Estimates for ideal, clean interfaces

surrogate r2SCAN+rVV10 gives the interface between Ta(110) and Mo₅Si₃(101) (W5Si3 structure) (remark: this method has passed no lab check, and failed one on pairs that react) a separation work of 4.76 J/m2.
surrogate r2SCAN+rVV10 gives V(100) covered by body-centered cubic W(111) an ideal work of separation (W_sep) of 5.38 J/m2.
surrogate r2SCAN+rVV10 gives F-43m ScPtSb(110) on P-4m2 AlGaAs2(100) [zincblende (110)] an ideal work of separation (W_sep) of 1.33 J/m2.
surrogate r2SCAN+rVV10 gives BaAgSb(0001) covered by tetragonal MoO₂(101) (remark: this method failed a lab check: work of separation) an ideal work of separation (W_sep) of 0.93 J/m2.
surrogate r2SCAN+rVV10 predicts that I-43m Li3NbO4(110) on I-42d CdSnP2(110) has an ideal work of separation (W_sep) of 0.64 J/m2.
surrogate r2SCAN+rVV10 gives PdS(110) covered by NaI(110) an ideal work of separation (W_sep) of 0.42 J/m2.
surrogate r2SCAN+rVV10 predicts that Pm-3m CuAu3(111) on Pn-3m SiC2N4(111) (remark: this method failed a lab check: work of separation) has an ideal work of separation (W_sep) of 0.81 J/m2.
surrogate r2SCAN+rVV10 predicts that ScPtSb(110) covered by Ti₃Ge(110) (remark: this method failed a lab check: work of separation) has an ideal work of separation (W_sep) of 2.27 J/m2.
surrogate r2SCAN+rVV10 gives PdAs₂(110) covered by Y₂C₃(110) an ideal work of separation (W_sep) of 2.43 J/m2.
surrogate r2SCAN+rVV10 predicts that Pa-3 PdSb2(110) on Cmcm YBO3(100) (remark: this method failed a lab check: work of separation) has an ideal work of separation (W_sep) of 0.91 J/m2.
surrogate r2SCAN+rVV10 gives AuZn(111) covered by SmRh(111) an ideal work of separation (W_sep) of 3.01 J/m2.
surrogate r2SCAN+rVV10 predicts that the interface between Ga(010) and Nb₂O₅(110) (B-type pentoxide structure) (remark: this method failed a lab check: a work of adhesion's change between two substrates) has a separation work of 0.89 J/m2.
surrogate r2SCAN+rVV10 gives hexagonal YSi₂(10-10) covered by ScGe₂(021) an ideal work of separation (W_sep) of 1.9 J/m2.
surrogate r2SCAN+rVV10 gives NiSi(111) covered by Mg(10-11) an ideal work of separation (W_sep) of 2.95 J/m2.
surrogate r2SCAN+rVV10 gives Co₂MnAl(111) covered by LiPd(10-11) an ideal work of separation (W_sep) of 3.16 J/m2.
surrogate r2SCAN+rVV10 predicts that ThTe(110) covered by SrPd₅(0001) has an ideal work of separation (W_sep) of 3.44 J/m2.